Learned estimates of DFT results for real and hypothetical materials

Q: What does ML-r²SCAN+rVV10 give for P6 Sn1 Sr7 (Ibam, #72)?
A: The valence band DOS mass is 1.63 mₑ.

Q: What does ML-r²SCAN+rVV10 give for RbLiPbS2 (C2/m)?
A: The valence band DOS mass is 5.6 mₑ.

Q: What does ML-DFT-r2SCAN give for K2 Na2 Np1 S4 (C2/m, #12)?
A: The valence band DOS mass is 9.0 mₑ.

Q: What does ML-r²SCAN+U give for Mn5 O24 Re6 Ta1 (P1, #1)?
A: The valence band DOS mass is 4.6 mₑ.

Q: What does ML-DFT-r2SCAN give for F7 Pb2 Rb3 (I4/mmm, #139)?
A: The valence band DOS mass is 1.25 mₑ.

Task: estimate the ML-r²SCAN+U result for NiCoMn3O8 (C2).
Answer: valence band DOS mass 2.79 mₑ

Task: estimate the ML-r²SCAN+U result for Li2FeW(P2O7)2 (P1).
Answer: valence band DOS mass 15.1 mₑ

Task: estimate the ML-r²SCAN+U result for CsMoF4 (P21/c).
Answer: valence band DOS mass 15.0 mₑ

Q: What does ML-DFT-r2SCAN give for Ag3AlSe2 (I4132)?
A: The valence band DOS mass is 2.41 mₑ.

Q: What does ML-DFT-r2SCAN give for Bi2 Ca2 Nb1 O10 Ta1 (P2/c, #13)?
A: The valence band DOS mass is 2.69 mₑ.

Task: estimate the ML-DFT-r2SCAN result for In4B6O15 (R3).
Answer: valence band DOS mass 8.3 mₑ

Task: estimate the ML-DFT-r2SCAN result for Ba1 Np2 S6 (P3̄m1, #164).
Answer: valence band DOS mass 3.54 mₑ

Q: What does ML-r²SCAN+rVV10 give for Ra4TeSeS2 (P-1)?
A: The valence band DOS mass is 1.91 mₑ.

Task: estimate the ML-DFT-r2SCAN result for BaAcLuO4 (I4mm).
Answer: valence band DOS mass 5.2 mₑ

Q: What does ML-DFT-r2SCAN give for Mo2 O11 P2 (Pnnm, #58)?
A: The valence band DOS mass is 8.5 mₑ.

Task: estimate the ML-r²SCAN+rVV10 result for Cl2 F4 Pd1 Sr1 (P3, #143).
Answer: valence band DOS mass 9.6 mₑ

Q: What does ML-r²SCAN+rVV10 give for RbKTiSe3 (C2/m)?
A: The valence band DOS mass is 3.50 mₑ.

Task: estimate the ML-DFT-r2SCAN result for Ag8 Ba1 Se4 Si4 Te12 Zn3 (P6₃/mmc, #194).
Answer: valence band DOS mass 0.99 mₑ

Q: What does ML-r²SCAN+rVV10 give for Ca3P2 (P-3m1)?
A: The valence band DOS mass is 0.88 mₑ.

Q: What does ML-r²SCAN+rVV10 give for Ge18H16O4Se2 (P-1)?
A: The valence band DOS mass is 1.94 mₑ.

Task: estimate the ML-DFT-r2SCAN result for Fe2 Li2 O5 Se2 Sr3 (I4/mmm, #139).
Answer: valence band DOS mass 3.42 mₑ

Task: estimate the ML-DFT-r2SCAN result for Hf3 O8 Sn1 (P1̄, #2).
Answer: valence band DOS mass 5.1 mₑ

Task: estimate the ML-r²SCAN+rVV10 result for Ce1 Na2 S10 Sb2 W1 (P1̄, #2).
Answer: valence band DOS mass 4.2 mₑ

Task: estimate the ML-r²SCAN+U result for VLaAlCrO6 (Pc).
Answer: valence band DOS mass 8.7 mₑ